{"formula": "trigonal La2O2S(0001)/trigonal Te(10-10) interface", "xc": "ML-r2SCAN+rVV10", "remark": "this method failed a lab check", "work of separation [J/m²]": 0.33}
{"formula": "hexagonal Zr(10-10)/hexagonal Ti(0001) interface", "xc": "ML-r2SCAN+rVV10", "remark": "this method failed a lab check", "work of separation [J/m²]": 3.89}
{"formula": "I41md NbP(001) on P63/m LaBr3(10-11)", "xc": "ML-r2SCAN+rVV10", "remark": "this method failed a lab check", "work of separation [J/m²]": 1.18}
{"formula": "orthorhombic Sr2Nb2O7(010)/tetragonal BaCu2O2(112) interface", "xc": "ML-r2SCAN+rVV10", "remark": "this method failed a lab check", "work of separation [J/m²]": 0.89}
{"formula": "orthorhombic PtGe2(010)/orthorhombic KO(110) interface, lattice match 3", "xc": "ML-r2SCAN+rVV10", "remark": "this method failed a lab check", "work of separation [J/m²]": 0.82}
{"formula": "cubic Pb(111)/cubic BeS(110) interface", "xc": "ML-r2SCAN+rVV10", "remark": "this method failed a lab check", "work of separation [J/m²]": 0.29}
{"formula": "cubic ScF3(110)/tetragonal GeO2(100) interface", "xc": "ML-r2SCAN+rVV10", "remark": "this method failed a lab check", "work of separation [J/m²]": 1.19}
{"formula": "cubic TiN(100)/cubic BN(100) interface", "xc": "ML-r2SCAN+rVV10", "remark": "this method failed a lab check", "work of separation [J/m²]": 2.69}